In place of calculations or measurements, all entries below give a machine-learned model's estimate of what the named method would yield. Some random noise has been added.

What does ML-predicted hybrid DFT (HSE06) give for the pair binding energy (neutral defects, > 0 is attractive) of Ca on Si's site next to O on Si's site in zinc-blende SiGe (F-43m, an ordered alloy)? about 2.3 eV.
We consider the vacancy-dopant cluster S3V in silicon (Si), for which the ML-predicted hybrid DFT (HSE06) total binding energy (energy released on assembling the neutral cluster from isolated neutral defects) is 8.29 eV.
Note on the Pd–Pd complex (Pd(Si)–Pd(Si)) in zinc-blende Si0.5Ge0.5 (long-range-ordered alloy): pair binding energy (neutral defects, energy released on pairing) with ML-predicted hybrid DFT (HSE06) is 0.2 eV.
With ML-predicted hybrid DFT (HSE06), the pairing energy (isolated defects minus complex) for neutral defects for the Ag-H pair (Ag$_{\mathrm{i}}$–H$_{\mathrm{Ge}}$) in diamond-cubic Ge is about 2.3 eV.
Note that the ML-predicted hybrid DFT (HSE06) full dissociation energy (cost of separating the cluster into a vacancy and individual dopants, all neutral) for a monovacancy with two As and one Zn substituted in its first shell in diamond-cubic Ge (Fd-3m) is 4.2 eV.
[ML-predicted hybrid DFT (HSE06)] The binding energy (isolated defects minus complex) for neutral defects for the chromium–silver complex (Cr_Si–Ag_i) in Si is about 2.8 eV.
Applied to a cluster of two As and two N substituted next to a vacancy in diamond-cubic Ge (Fd-3m, No. 227), ML-predicted hybrid DFT (HSE06) gives the total complex binding energy (summed formation energies of the neutral constituents minus that of the neutral cluster) as 6.8 eV.
Estimated neutral-interstitial binding energy for the C_i defect trapped by the vacancy-dopant cluster In2V in Ge (ML-predicted hybrid DFT (HSE06)): 4.30 eV.
If ML-predicted hybrid DFT (HSE06) is used for a zirconium–nitrogen defect pair (Zr_Ge–N_i) in zinc-blende Si0.5Ge0.5 (an ordered alloy), the resulting binding energy (positive if they attract) (between neutral defects) is 2.46 eV.
Note that the ML-predicted hybrid DFT (HSE06) binding energy (energy released on pairing) for neutral defects for an As dopant on a Ge site paired with a Fe dopant on a Si site (AsGe–FeSi) in zinc-blende SiGe (ordered alloy structure) is about 1.82 eV.
